These calculated values have been blurred a little, so none is exact

[approximate HSE06] sapphire (Al2O3), N_O substitutional defect next to the Hf_Al substitutional defect (remark: Hf_Al–N_O(+4) may not be converged): +4/+2 charge-state transition energy above the VBM = 0.37 eV
[approximate HSE06] 4H-SiC, F-on-C substitution directly beside As occupying one Si site: binding energy (positive if they attract) (As_Si(+1) + F_C(+1) → As_Si–F_C(+2)) = 1.34 eV
[approximate HSE06] HfO2 in Pca21, La_Hf-V_O pair: binding energy (positive if they attract) (La_Hf(-1) + v_O(+1) → La_Hf–v_O(0)) = 0.99 eV
[approximate r2SCAN] monoclinic ZrO2, substitutional In on the Zr sublattice diffusing with a Zr vacancy with charge -5 (remark: The guest and the vacancy have formal charges of one sign, so they may repel, and be kept together only by the definition): rate-limiting migration barrier (along [0 0 1]) = 1.86 eV
[approximate HSE06] InGaZnO4 in P2/m, Sn-on-In substitution immediately neighbouring W substituting for In, an ordered alloy: binding energy of the neutral pair = -0.42 eV
[approximate HSE06] c-BAs, V_As vacancy beside C in place of one As atom (remark: C_As–v_As(0) can rearrange into a lower defect; v_As(+1) can rearrange into a lower defect): binding energy (positive if they attract) (C_As(-1) + v_As(+1) → C_As–v_As(0)) = 0.41 eV
[approximate HSE06] diamond cubic Si, Se on the Si sublattice next to the Ga-on-Si substitution: complex binding energy with E_F at mid-gap = 1.55 eV
[approximate r2SCAN] LaAlO3 in R-3c, interstitial Ag atoms, q = +2, rhombohedral, unpaired electrons: 1: hopping barrier for long-range diffusion (in all three dimensions) = 1.66 eV
[approximate HSE06] wurtzite ZnO, Al_Zn substitution next to Sn replacing a Zn atom: binding energy at E_F = mid-gap = -0.96 eV
[approximate HSE06] quartz-type GeO2, N on O's site next to a vacancy of O (remark: N_O–v_O(0) has rearranged away from the named sites): pair binding energy (N_O(0) + v_O(0) → N_O–v_O(0)) = 1.25 eV
[approximate HSE06] HfZrO4, interstitial K atom, q = +1, ordered ferroelectric: migration barrier (along [0 0 1]) = 1.77 eV
[approximate HSE06] wurtzite GaN, C in place of one Ga atom paired with interstitial H: (+2/0) level measured from the valence band maximum = 2.5 eV
[approximate HSE06] α-quartz SiO2, first-neighbour pair formed by the Ge-on-Si substitution and a single Ge atom replacing Si: neutral-state association energy = -0.13 eV
[approximate HSE06] β-Ga2O3, substitutional Hf on the Ga site directly beside Mg on the Ga sublattice: +1/0 transition level relative to the CBM (downward) = 3.54 eV
[approximate HSE06] cubic Sc2O3 in Ia-3, Si on Sc's site next to Si on Sc's site (remark: the host may rearrange around Si_Sc–Si_Sc(+4)): E(+4/+3) − E_VBM = 0.03 eV
[approximate HSE06] cubic InP in F-43m, O on P's site next to interstitial H (remark: O_P–H_i(0) has rearranged away from the named sites): energy released by the reaction O_P(0) + H_i(+1) + e⁻ → O_P–H_i(0) = 1.61 eV
[approximate HSE06] wurtzite AlN, Ge on Al's site next to Zr on Al's site: binding energy for Ge_Al(+1) + Zr_Al(+1) → Ge_Al–Zr_Al(+2) = -0.28 eV
[approximate r2SCAN] GaP, Mg on the Ga site paired with a Ga vacancy in the -4 charge state, zinc-blende (remark: The guest and the vacancy have formal charges of one sign, so they may repel, and be kept together only by the definition; In r2SCAN a form with the empty site further from the guest, or the host further rearranged, lies up to 0.3 eV below the lowest compact form; The r2SCAN search in 216 sites also met a path whose top is at only about 1.8 eV): rate-limiting migration barrier (in all three dimensions) = 1.61 eV
[approximate r2SCAN] cubic BN, -1 state of Au_int: migration barrier (in all three dimensions) = 5.54 eV
[approximate r2SCAN] Si2N2O in Cmc21, Mn interstitial in the 0 charge state, orthorhombic, unpaired electrons: 3 (remark: In HSE06 the form with 5 unpaired electrons is 0.12 eV lower, and its own barrier is 0.47 eV): kinetic barrier to long-range diffusion (along [0 0 1]) = 0.59 eV
[approximate r2SCAN] zinc-blende AlAs, Sc_Al–V_Al complex [-3]: rate-limiting migration barrier (in all three dimensions) = 2.26 eV
[approximate HSE06] fluorite CaF2, V_Ca-V_F pair (remark: the host may rearrange around v_Ca–v_F(+2); a lower state of v_Ca–v_F(+2) may be missing; the host may rearrange around v_Ca–v_F(+1)): ε(+2/+1) referenced to the valence band edge = 0.74 eV
[approximate HSE06] rutile SnO2 in P42/mnm, nearest-neighbor pair of substitutional N on the O sublattice and a N_O substitution: binding energy for N_O(0) + N_O(+2) → N_O–N_O(+2) = 2.52 eV
[approximate HSE06] ZnS, H_i^-1, zinc-blende: migration barrier (in all three dimensions) = 1.39 eV
[approximate r2SCAN] MoS2 in P63/mmc, interstitial Al atom, q = +1, bulk 2H: energy barrier for diffusion (excluding formation) (within the (0 0 1) plane) = 1.4 eV
[approximate HSE06] bulk 2H-WS2, O at a site normally held by S paired with substitutional N on the S site at nearest-neighbour distance (remark: N_S–O_S(0) has its parts in two layers): binding energy (positive if they attract) (between neutral defects) = 0.03 eV
[approximate r2SCAN] TiO2 in P42/mnm, interstitially diffusing As [+5], rutile (remark: The test that the top is a first-order saddle didn't settle): diffusion barrier (along [0 0 1]) = 0.89 eV
[approximate HSE06] zinc-blende GaAs, nearest-neighbor pair of silicon on the gallium site and an indium atom occupying a gallium site: binding energy with pair and constituents neutral = 0.25 eV
[approximate HSE06] hafnon, HfSiO4, nearest-neighbour pair of a vacancy on the O sublattice and a vacancy on the O sublattice: ε(-2/-3) above the valence band maximum = 6.59 eV